Formula  Symmetry  Theory  Width of the widest forbidden frequency range between phonon bands [1/cm]
rhombohedral La2CuMnO6  #148  ML-r2SCAN+U  11
tetragonal HfGeMoO6  #102  ML-r2SCAN+U  12
monoclinic Hg3AsS4F  #4  ML-r2SCAN+rVV10  64
monoclinic LiAg(CN)2  #15  ML-DFT-r2SCAN  1636
triclinic Cr2NbSiO6  #1  ML-r2SCAN+U  18
orthorhombic CsErCdSe3  #63  ML-r2SCAN+rVV10  5
hexagonal CrMnGe  #189  ML-DFT-r2SCAN  2
monoclinic Ag2BiScS4  #10  ML-DFT-r2SCAN  0
monoclinic SrHfSi2O7  #5  ML-DFT-r2SCAN  151
Na2AgSb  Cmcm  ML-r2SCAN+rVV10  3
triclinic Cr2As3PS12  #2  ML-r2SCAN+rVV10  69
tetragonal PtBeS2  #122  ML-DFT-r2SCAN  90